Machine-learning estimates, not calculations

| Formula | Symmetry | System | Functional | Result |
|---|---|---|---|---|
| wurtzite AlN | - | Mg_Al-Sr_Al pair | ML-HSE06 | binding energy (positive if they attract) (Mg_Al(-1) + Sr_Al(-1) → Mg_Al–Sr_Al(-2)) -0.52 eV |
| argutite (GeO2) | - | S_O-F_i complex | ML-HSE06 | binding energy when E_F lies at the valence band's top 2.29 eV |
| bixbyite In2O3 | Ia-3 | complex of the S_O substitutional defect and an extra O atom between lattice sites at nearest-neighbour separation | ML-estimated HSE06 | energy released by the reaction S_O(+4) + O_i(+1) → S_O–O_i(+5) 2.06 eV |
| diamond-cubic Ge | - | carbon at a germanium site next to a Ni_i interstitial | ML-predicted HSE06 | binding energy in the neutral charge state 0.21 eV |
| BN | F-43m | Si atom occupying a B site beside Re substituting for B | surrogate HSE06 | binding energy (Fermi level at the conduction band's bottom) 1.8 eV |
| rutile SnO2 | - | nearest-neighbour pair of Zn at a site normally held by Sn and Na on the Sn sublattice | estimated HSE06 | neutral complex dissociation energy 1.76 eV |
| InGaZnO4 | P2/m | complex of substitutional Si on the Ga sublattice and interstitial O, an ordered alloy | ML-predicted HSE06 | binding energy, neutral complex from neutral partners 0.47 eV |
| Si-I | - | complex of interstitial Cr and As at a site normally held by Si at nearest-neighbour separation | ML-estimated HSE06 | binding energy (positive if they attract) (As_Si(+1) + Cr_i(+1) → As_Si–Cr_i(+2)) -0.41 eV |